Machine-learning estimates, not calculations

| Formula | Method | Remark | Result |
|---|---|---|---|
| rhombohedral NiBr2(0001)/orthorhombic P(010) interface | estimated r2SCAN+rVV10 | - | work of interfacial separation 0.3 J/m^2 |
| Fm-3m MgO(100) on P-3m1 Li2CeP2(10-11) | estimated r2SCAN+rVV10 | - | work of interfacial separation 0.5 J/m^2 |
| body-centered cubic Li(110)/trigonal B2O3(01-11) interface | estimated r2SCAN+rVV10 | this method failed a lab check: work of separation | work of interfacial separation 0.9 J/m^2 |
| monoclinic Nb6C5(021)/tetragonal PbTiO3(100) interface | estimated r2SCAN+rVV10 | this method failed a lab check: work of separation | work of interfacial separation 2.1 J/m^2 |
| cubic YPt3(111)/rhombohedral CaPtF6(01-12) interface | estimated r2SCAN+rVV10 | this method failed a lab check: work of separation | work of interfacial separation 1.2 J/m^2 |
| hexagonal TaB2(0001)/cubic TaC(100) interface | estimated r2SCAN+rVV10 | - | work of interfacial separation 4.1 J/m^2 |
| Fm-3m Cu(111) on Cmcm LaRh(001) | estimated r2SCAN+rVV10 | - | work of interfacial separation 2.5 J/m^2 |
| orthorhombic Rb2Se3(010)/cubic Cs2TeBr6(100) interface | estimated r2SCAN+rVV10 | - | work of interfacial separation 0.3 J/m^2 |
| tetragonal TiGa3(112)/CsCl-type HoMg(110) interface | estimated r2SCAN+rVV10 | - | work of interfacial separation 2.4 J/m^2 |
| orthorhombic V2C(110)/tetragonal CuAlS2(110) interface | estimated r2SCAN+rVV10 | this method failed a lab check: work of separation | work of interfacial separation 2.8 J/m^2 |
| B-terminated Ta2B(001) with a Pt3Sn(111) overlayer | estimated r2SCAN+rVV10 | this method has passed no lab check, and failed one on pairs that react | work of separation (WoS) 3.6 J/m^2 |
| L12 ScRh3(100)/CrB-type NiB(010) interface | estimated r2SCAN+rVV10 | - | work of interfacial separation 3.9 J/m^2 |
| I4/mmm MoSi2(001) on P63/mmc Zn(0001) | estimated r2SCAN+rVV10 | - | work of interfacial separation 1.8 J/m^2 |
| P4/mmm TiAl(110) on P63/mmc Ti2InN(10-10) | estimated r2SCAN+rVV10 | - | work of interfacial separation 1.9 J/m^2 |
| cubic PtSn2(110)/hexagonal Ru(0001) interface | estimated r2SCAN+rVV10 | - | work of interfacial separation 3 J/m^2 |
| hexagonal LaCu2(10-10)/body-centered cubic Li(111) interface | estimated r2SCAN+rVV10 | - | work of interfacial separation 2 J/m^2 |